Output of a DFT surrogate for materials that may not exist:

Task: estimate the ML-r2SCAN meta-GGA result for GaIrAg$_2$F$_6$ (P$\bar{1}$, no. 2).
Answer: gap slope with pressure 17 meV/GPa